At the ML-HSE06 with spin–orbit coupling level, In0.25Ga0.75As0.4375P0.5625/In0.375Ga0.625As0.4375P0.5625 on GaAs(001) (remark: this method failed a lab check) shows a hole barrier from the first layer into the second of -0.03 eV.

According to ML-HSE06 hybrid DFT, Zr on Lu's site in LuNbO4 (I41/a) (remark: further charges may be stable) has a transition level above valence band (+1/0) of 4.46 eV.

At the ML-r2SCAN meta-GGA level, Y2BeAlBO7 (P2_1, No. 4) shows a formation energy of -3.38 eV per atom.

At the ML-r2SCAN meta-GGA level, silicon yttrium oxynitride glass (Y/(Si+Y) = 0.35, N/(N+O) = 0.43) (remark: a learned potential made the glass) shows a static dielectric constant of 11.5.

According to ML-r²SCAN, quasi-harmonic to first order, Ca7LuPd8 intermetallic (Fd-3m, No. 227) has a mean linear thermal expansion at 300 K by r2SCAN of 15.6 10⁻⁶/K.

According to ML-r²SCAN+rVV10, Zr0.87W0.13O2.13 glass (remark: a learned potential made the glass) has a Young's modulus of 120 GPa.

At the ML-HSE06 with spin–orbit coupling level, the GaAs0.6875P0.3125/In0.25Al0.6875Ga0.0625As heterojunction, coherently strained to (001)-oriented In0.375Ga0.625As (remark: this method failed a lab check) shows a hole barrier from the first layer into the second of 0.41 eV.

At the ML-r²SCAN+rVV10 on a learned potential's paths level, vacancy-mediated potassium self-diffusion in potassium manganese vanadium sulfide (K2MnVS4) (Fddd, No. 70) (ion charge: 1, path: the easiest) shows a migration barrier of 0.46 eV.

According to ML-r²SCAN+rVV10, a (11-20) slab of potassium tungsten telluride (KW3Te3) (P6_3/m, No. 176) has a work function of 3.71 eV.

According to ML-r2SCAN meta-GGA, niobium silicide (Nb5Si3) (I4/mcm, No. 140) has a resistivity at 300 K of 32.2 μΩ cm.

At the ML-HSE06 hybrid DFT level, silicon replacing vanadium in magnesium vanadium oxide (Mg2V2O7) (P2_1/c, No. 14) (remark: further charges may be stable) shows a transition level above valence band (0/-1) of 1.48 eV.

According to ML-r2SCAN meta-GGA, a neutral copper vacancy in Cu2SiO4 (I4/mmm, No. 139) (Cu-rich regime) has a formation energy of 2.41 eV.

According to ML-r²SCAN+rVV10, cesium thallium lanthanum iodide (CsTl2LaI6) (I-4, No. 82) has a mean electron effective mass of 8.8 electron masses.

According to ML-r²SCAN+rVV10, the HfSiO4 (100)/Ru (0001) interface (remark: this method failed a lab check) has a work of separation of 1.19 J/m².

According to ML-HSE06 hybrid DFT, iron replacing gallium in AgGaGeS4 (I-4, No. 82) (remark: further charges may be stable) has a transition level above valence band (0/-1) of 1.40 eV.

At the ML-HSE06 hybrid DFT level, C4H9ZnNB3 (P2_1/c, No. 14) shows a predicted band gap of 5.42 eV.